Surrogate-model predictions

* body-centered cubic Na (111)/cubic NbO (100): surrogate r²SCAN+rVV10 ideal work of separation (W_sep) 1.23 J/m^2